Values estimated by a neural network for known or invented materials (not simulated directly).

When Cd35Co3Ni2 in Fm-3m is calculated with ML-DFT-r2SCAN, the r2SCAN plasma frequency is 3.6 eV.
When antisite arsenic on the barium sublattice (AsBa) in monoclinic BaAs2Se4 in Cc is calculated with ML-r2SCAN+rVV10 with HSE06 band edges (remark: further charges may be stable), the ε(0/−1) − Ev is 0.9 eV.
We ran ML-r2SCAN+rVV10 on a (001) slab of orthorhombic HfScB in Cmcm and found that its workfunction is 3.5 eV.
When Y3Hf7ZrC7 in C2/m is calculated with ML-DFT-r2SCAN, the B0 is 134 GPa.
We ran ML-r2SCAN+U on ZnMnTl4O8 in F-43m and found that its predicted band-gap energy is 0.0 eV.
When a (103) slab of tetragonal CaAg2S2 in I41/amd (from the bulk band edges) is calculated with ML-r2SCAN+rVV10, the IP is 5.3 eV.
We ran ML-DFT-r2SCAN on Ti3Sb in contact with a-Al2O3, with 7 O/nm² at the interface (remark: a learned potential made the glass) and found that its unrelaxed work of adhesion is 2.4 J m⁻².
When tetragonal FeRu3Ga2 in P4/mmm is calculated with ML-DFT-r2SCAN, the Drude plasma frequency is 4.5 eV.
We ran ML-DFT-r2SCAN on tetragonal Ba3HfZrSe7 in I4/mmm and found that its B0 is 53 GPa.
When hexagonal ScTi5NbN7 in P-6m2 is calculated with ML-DFT-r2SCAN, the predicted band-gap energy is 0.0 eV.
We ran ML-r2SCAN+rVV10 with HSE06 band edges on a NdCd(110) [Pm-3m]/CaS(100) [Fm-3m] stack (remark: this method failed a lab check; 4f levels left out) and found that its Schottky barrier to the conduction band is 0.4 eV.
When tetragonal CaPt3As in I4mm is calculated with ML-DFT-r2SCAN, the B0 is 143 GPa.
When a (11-23) slab of trigonal Ti2Ta3Ag2C4 in P-3m1 is calculated with ML-DFT-r2SCAN, the workfunction is 4.0 eV.
When 1L GaS contacted by Co(0001) is calculated with ML-r2SCAN+rVV10, the rigid work of separation is 0.9 J m⁻².
When 53.1Al2O3·31.2ZrO2·12.5TiO2·3.1Ga2O3 glass is calculated with ML-r2SCAN+rVV10 (remark: a learned potential made the glass), the energy of formation ΔEf is -3.3 eV per atom.
We ran ML-DFT-r2SCAN on monoclinic Sb2O5 in C2/c (at 300 K) and found that its phonon thermal conductivity of the isotopically pure crystal is 17 W/(m K).
When a (130) slab of orthorhombic HgSnSe in Cmcm is calculated with ML-DFT-r2SCAN, the workfunction is 4.1 eV.
We ran ML-DFT-r2SCAN on a (110) slab of orthorhombic Ti3InCu2Ge3As3 in C222 and found that its workfunction is 4.5 eV.
When monoclinic KDyTl4Se4S8 in Cm is calculated with ML-r2SCAN+rVV10 (remark: without LO-TO splitting), the ω_max(Γ) is 435 cm-1.
We ran ML-DFT-r2SCAN on the (10-11) surface of IrMo6S8 in R-3 and found that its meta-GGA (r2SCAN) adsorption energy for *C is 2.9 eV.
We ran ML-G0W0 with spin-orbit coupling on OsSSe in P21/c and found that its predicted band-gap energy is 0.8 eV.
We ran ML-DFT-r2SCAN on orthorhombic Ta3ZnGa2 in Cmmm and found that its E_form is -0.2 eV per atom.
We ran ML-HSEsol on tetragonal In2GeSe in I-42d and found that its high-frequency dielectric constant is 12.
We ran ML-DFT-r2SCAN on a (101) slab of tetragonal Ag8PbO4 in P-4m2 and found that its surface energy is 0.6 J m⁻².